tetragonal MoNaO12PuW3 (space group I-4) | ML-r2SCAN+U | density-of-states mass of conduction electrons 3.7 m_0
SnSO4 (space group Cmcm) | ML-r2SCAN meta-GGA | density-of-states mass of conduction electrons 1.33 m_0
Tl2Zn2Ge3Pb2Se8 (space group C2) | ML-r2SCAN+rVV10 | density-of-states mass of conduction electrons 0.84 m_0
Cs2ReF6 (space group P-3m1) | ML-r2SCAN meta-GGA | density-of-states mass of conduction electrons 27 m_0
monoclinic Cd3Hg3Sc2SiTe10 (space group C2) | ML-r2SCAN meta-GGA | density-of-states mass of conduction electrons 0.82 m_0
AgTeO3 (space group P21/c) | ML-r2SCAN meta-GGA | density-of-states mass of conduction electrons 2.46 m_0
orthorhombic C16H19BrO (space group Cmc21) | ML-r2SCAN+rVV10 | density-of-states mass of conduction electrons 5.8 m_0
Ra5V3O12F (space group P63/m) | ML-r2SCAN meta-GGA | density-of-states mass of conduction electrons 12.4 m_0
orthorhombic Ga2O8PuU (space group Pmmm) | ML-r2SCAN meta-GGA | density-of-states mass of conduction electrons 6.9 m_0
orthorhombic PdS5Sb2 (space group Cmcm) | ML-HSE06 with spin–orbit coupling | density-of-states mass of conduction electrons 0.92 m_0
monoclinic C7H8ClN3O4 (space group Cc) | ML-r2SCAN+rVV10 | density-of-states mass of conduction electrons 8.8 m_0
orthorhombic CuPbS3Tb (space group Pnma) | ML-r2SCAN meta-GGA | density-of-states mass of conduction electrons 2.05 m_0
orthorhombic GaO4Ta (space group Pbcn) | ML-r2SCAN meta-GGA | density-of-states mass of conduction electrons 1.41 m_0
monoclinic Br13CeIn4RbTl (space group Pm) | ML-r2SCAN+rVV10 | density-of-states mass of conduction electrons 3.7 m_0
monoclinic C42H22N8O2 (space group C2) | ML-r2SCAN+rVV10 | density-of-states mass of conduction electrons 5.2 m_0
ThAs2O6F2 (space group P-3m1) | ML-r2SCAN+rVV10 | density-of-states mass of conduction electrons 0.62 m_0
orthorhombic FrLiSe3Sn (space group Cmcm) | ML-r2SCAN meta-GGA | density-of-states mass of conduction electrons 0.30 m_0
Sr9Ca6Sc10U5N30 (space group P21212) | ML-r2SCAN meta-GGA | density-of-states mass of conduction electrons 6.6 m_0
C4H3FN2O2 (space group P21/c) | ML-r2SCAN+rVV10 | density-of-states mass of conduction electrons 6.5 m_0
trigonal LaMoO6Sc (space group P312) | ML-r2SCAN meta-GGA | density-of-states mass of conduction electrons 5.1 m_0
tetragonal Ga4I5Na (space group I4/m) | ML-r2SCAN+rVV10 | density-of-states mass of conduction electrons 0.74 m_0
monoclinic N2S11Sr2Ti6 (space group Cm) | ML-r2SCAN meta-GGA | density-of-states mass of conduction electrons 3.1 m_0
tetragonal EuMnO6Ti2 (space group P42mc) | ML-r2SCAN+U | density-of-states mass of conduction electrons 2.27 m_0
RhV3Sb2(PO4)6 (space group P1) | ML-r2SCAN+U | density-of-states mass of conduction electrons 12.1 m_0